F<sub>8</sub>Ga<sub>2</sub>Pb (I422) / ML-r2SCAN meta-GGA / electron effective mass 1.05 m_e
Sn8(SCN)7(SeCN)F8 (Cm) / ML-r²SCAN+rVV10 / electron effective mass 1.91 m_e
CsRb3Na4H8S8 (I4/m) / ML-r²SCAN, without spin-orbit coupling, over all directions / electron effective mass 0.43 m_e
MgS6F2 (P-1) / ML-r²SCAN+rVV10 / electron effective mass 1.21 m_e
Be<sub>2</sub>C<sub>2</sub>FKO<sub>6</sub> (P6<sub>3</sub>/mmc) / ML-r²SCAN+rVV10 / electron effective mass 1.12 m_e
NaEu6Sc5Si3S20 (P21/c) / ML-r2SCAN meta-GGA / electron effective mass 1.54 m_e
ordered Cs<sub>0.25</sub>Rb<sub>2</sub>Li<sub>1.75</sub>GeO<sub>4</sub> (P3m1) / ML-r2SCAN meta-GGA / electron effective mass 0.46 m_e
C₁₁H₅RhCl₂F₅N (P-1, No. 2) / ML-r²SCAN+rVV10 / electron effective mass 5.7 m_e
Fe4In6O15 (I213) / ML-r2SCAN meta-GGA / electron effective mass 0.40 m_e
BaO<sub>14</sub>P<sub>4</sub>Rh<sub>2</sub> (P-1) / ML-r2SCAN meta-GGA / electron effective mass 2.58 m_e
K<sub>2</sub>O<sub>14</sub>P<sub>2</sub>PtSe<sub>2</sub> (P1) / ML-r2SCAN meta-GGA / electron effective mass 5.3 m_e
Cs<sub>8</sub>SiTe<sub>16</sub>Y<sub>7</sub> (Cc) / ML-r²SCAN+rVV10 / electron effective mass 3.1 m_e
SnSe (Fddd) / ML-r2SCAN meta-GGA / electron effective mass 0.183 m_e
Ba<sub>2</sub>GaS<sub>6</sub>Ta (P2<sub>1</sub>/c) / ML-r²SCAN+rVV10 / electron effective mass 0.42 m_e
CaBr<sub>2</sub>·6H<sub>2</sub>O (P321) / ML-r²SCAN+rVV10 / electron effective mass 0.42 m_e
Cs<sub>6</sub>Li<sub>12</sub>O<sub>21</sub>Si<sub>3</sub>W<sub>2</sub> (P2<sub>1</sub>) / ML-r2SCAN meta-GGA / electron effective mass 4.4 m_e
Rh<sub>3</sub>Sb<sub>3</sub>Ti<sub>2</sub>Zr (Cc) / ML-r2SCAN meta-GGA / electron effective mass 1.34 m_e
Be<sub>3</sub>CrF<sub>6</sub>O<sub>2</sub> (C2/m) / ML-r²SCAN+U+rVV10 / electron effective mass 8.6 m_e
F<sub>4</sub>Zr (I4<sub>1</sub>/amd) / ML-r²SCAN+rVV10 / electron effective mass 2.59 m_e
C16H14MnN8 (P21/c) / ML-r²SCAN+rVV10 / electron effective mass 6.6 m_e
H<sub>33</sub>C<sub>37</sub>N<sub>9</sub> (P-4m2) / ML-r²SCAN+rVV10 / electron effective mass 5.8 m_e
MnNi<sub>4</sub>O<sub>5</sub> (R-3m) / ML-r²SCAN+U / electron effective mass 0.49 m_e
C<sub>2</sub>O<sub>6</sub>Zr (P2<sub>1</sub>/c) / ML-r2SCAN meta-GGA / electron effective mass 1.10 m_e
Cu<sub>8</sub>O<sub>10</sub>PtTe (Pmm2) / ML-r²SCAN+U / electron effective mass 2.37 m_e